Estimates, from a fitted model

ML-estimated band gap [electron volts]
Na0.3K0.7Cu2PS4, 2.89
BaC0.3Sn0.7N2 (R-3c), 2.16
Ag6SnSO8, 1.60
Al0.03Cd0.97O, 2.64
Te0.08Se0.92, 1.69
Ru2O2H0.25F2.75, 0.85
ErZn3As3, 0.63
Ba0.04Sr1.96MnSi2S6O, 3.62
MgCdI4, 3.66
Cd2C2S3I4, 2.85
Mg2CdWO6, 3.80
Zn5Ag2Ge2S10, 2.65
KBSe2, 2.76
NaNdGa3.6Al0.4S8, 3.10
Rb3YP2O8, 7.31
Al(CuSe)3, 1.70
Cu1.8624Ni0.0576O0.9N0.18, 2.14
BaHg0.8Zn0.2GeS4, 3.09
Al0.76In0.24N, 4.03
Cu0.8Ag0.2AlS2 (I-42d), 3.35
Mo0.9W0.1S0.62Se1.38, 1.67
K2Cd0.45Zn2.55S4, 3.41
K0.94Rb0.06I, 5.93
K2ZnSn3Se8 (P212121), 1.99